Machine-learning estimates, not calculations

We ran ML-estimated DFT (r2SCAN) on diffusion of Te-site C via Te vacancies in zinc-blende CdTe [#216] (net charge 0) and found that its migration barrier is 1.64 eV. We ran estimated hybrid DFT (HSE06) on the Ti<sub>Zr</sub>–Sc<sub>Hf</sub> pair in HfO<sub>4</sub>Zr [#7] (an ordered alloy) and found that its pair binding energy for (Sc<sub>Hf</sub>-Ti<sub>Zr</sub>)<sup>-2</sup> formed from Sc<sub>Hf</sub><sup>-1</sup> + Ti<sub>Zr</sub><sup>-1</sup> (> 0 is attractive) is -0.1 eV. When S<sub>i</sub> migration in monoclinic O<sub>2</sub>Zr [#14] (net charge 0) is calculated with estimated hybrid DFT (HSE06), the migration barrier is 1.77 eV. When Ba on Ge's site next to interstitial H in rutile GeO2 [P42/mnm] is calculated with ML-estimated hybrid DFT (HSE06) (remark: shallow levels aren't counted), the trap level E<sub>t</sub> − E<sub>v</sub> (0/+1) is 1.05 eV. When diffusion of Si-site Cl via Si vacancies in C54 Si<sub>2</sub>Ti [#70] is calculated with ML-predicted DFT (r2SCAN), the migration barrier is 1.1 eV. When the Zn<sub>i</sub>–Cl<sub>O</sub> pair in wurtzite OZn is calculated with estimated hybrid DFT (HSE06), the pair binding energy for (Cl<sub>O</sub>-Zn<sub>i</sub>)<sup>+1</sup> formed from Cl<sub>O</sub><sup>+1</sup> + Zn<sub>i</sub><sup>+2</sup> + 2 e⁻ (> 0 is attractive) is -0.62 eV. We ran ML-hybrid DFT (HSE06) on Bi on C's site next to P on C's site in C [Fd-3m] and found that its pair binding energy for E<sub>F</sub> = E<sub>v</sub> + E<sub>g</sub>/2 (> 0 is attractive) is -1.69 eV. When Ta on Ga's site next to interstitial Ga in wurtzite GaN [P63mc] is calculated with surrogate hybrid DFT (HSE06), the pair binding energy for neutral pair from neutral constituents (> 0 is attractive) is 1.55 eV. We ran surrogate hybrid DFT (HSE06) on Cl on C's site next to Te on Si's site in 4H-SiC [P63mc] and found that its pair binding energy for (Cl<sub>C</sub>-Te<sub>Si</sub>)<sup>+1</sup> formed from Cl<sub>C</sub><sup>+1</sup> + Te<sub>Si</sub><sup>0</sup> (> 0 is attractive) is 1.74 eV. When Sn on Si's site next to Sn on Si's site in β-Si3N4 [P63/m] is calculated with estimated hybrid DFT (HSE06) (remark: shallow levels aren't counted), the trap level E<sub>t</sub> − E<sub>v</sub> (−2/0) is 4.11 eV. We ran ML-predicted hybrid DFT (HSE06) on C on La's site next to C on O's site in hexagonal La2O3 [P-3m1] and found that its pair binding energy for (C<sub>La</sub>-C<sub>O</sub>)<sup>+5</sup> formed from C<sub>La</sub><sup>+1</sup> + C<sub>O</sub><sup>+4</sup> (> 0 is attractive) is 2.81 eV. We ran ML-estimated hybrid DFT (HSE06) on Be on Ga's site next to Ga on Zn's site in InGaZnO4 [P2/m] (an ordered alloy) and found that its pair binding energy for p-type limit, E<sub>F</sub> = E<sub>v</sub> (> 0 is attractive) is -0.12 eV. We ran ML-estimated hybrid DFT (HSE06) on the In<sub>Ge</sub>–Al<sub>Ge</sub> pair in Ge-I and found that its pair binding energy for (Al<sub>Ge</sub>-In<sub>Ge</sub>)<sup>-2</sup> formed from Al<sub>Ge</sub><sup>-1</sup> + In<sub>Ge</sub><sup>-1</sup> (> 0 is attractive) is -0.64 eV. We ran ML-hybrid DFT (HSE06) on F on N's site next to interstitial O in BN [F-43m] and found that its pair binding energy for neutral pair from neutral constituents (> 0 is attractive) is 5.25 eV. We ran surrogate hybrid DFT (HSE06) on the Ba<sub>Y</sub>–Al<sub>Y</sub> pair in cubic O<sub>3</sub>Y<sub>2</sub> and found that its pair binding energy for (Al<sub>Y</sub>-Ba<sub>Y</sub>)<sup>0</sup> formed from Al<sub>Y</sub><sup>+1</sup> + Ba<sub>Y</sub><sup>-1</sup> (> 0 is attractive) is 0.91 eV. We ran ML-predicted hybrid DFT (HSE06) on the Zr<sub>Sc</sub>–Ta<sub>Sc</sub> pair in bixbyite O<sub>3</sub>Sc<sub>2</sub> (remark: shallow levels aren't counted) and found that its trap depth E<sub>c</sub> − E<sub>t</sub> (−1/0) is 0.6 eV. We ran ML-predicted hybrid DFT (HSE06) on the Fe<sub>i</sub>–La<sub>Ga</sub> pair in β-Ga<sub>2</sub>O<sub>3</sub> (remark: shallow levels aren't counted) and found that its trap level E<sub>t</sub> − E<sub>v</sub> (+1/+2) is 2.12 eV. When Si on In's site next to interstitial vanadium (V, which isn't a vacancy) in zinc-blende InP [F-43m] is calculated with ML-estimated hybrid DFT (HSE06) (remark: shallow levels aren't counted), the trap level E<sub>t</sub> − E<sub>v</sub> (+1/+2) is 0.88 eV. We ran ML-predicted hybrid DFT (HSE06) on the Li<sub>Al</sub>–Ge<sub>Al</sub> pair in α-Al<sub>2</sub>O<sub>3</sub> [#167] (remark: shallow levels aren't counted) and found that its trap level E<sub>t</sub> − E<sub>v</sub> (+1/+2) is 0.39 eV. We ran surrogate hybrid DFT (HSE06) on the Cu<sub>i</sub>–Co<sub>i</sub> pair in rutile (O<sub>2</sub>Ti) and found that its pair binding energy for neutral pair from neutral constituents (> 0 is attractive) is 0.33 eV. When As on O's site next to C on Ti's site in tetragonal SrTiO3 [I4/mcm] is calculated with surrogate hybrid DFT (HSE06), the pair binding energy for (As<sub>O</sub>-C<sub>Ti</sub>)<sup>+3</sup> formed from As<sub>O</sub><sup>+3</sup> + C<sub>Ti</sub><sup>0</sup> (> 0 is attractive) is 2.29 eV. We ran ML-predicted hybrid DFT (HSE06) on the Li<sub>W</sub>–Cl<sub>Se</sub> pair in 2H-Se<sub>2</sub>W [#194] (remark: shallow levels aren't counted) and found that its trap level E<sub>t</sub> − E<sub>v</sub> (−3/−2) is 1.36 eV. When Ge on Al's site next to interstitial Cl in wurtzite AlN [P63mc] is calculated with surrogate hybrid DFT (HSE06), the pair binding energy for (Ge<sub>Al</sub>-Cl<sub>i</sub>)<sup>+1</sup> formed from Ge<sub>Al</sub><sup>+1</sup> + Cl<sub>i</sub><sup>0</sup> (> 0 is attractive) is 0.12 eV. We ran ML-hybrid DFT (HSE06) on diffusion of O-site C via O vacancies in zircon-type O<sub>4</sub>SiZr [#141] (doubly negative) and found that its migration barrier is 4 eV.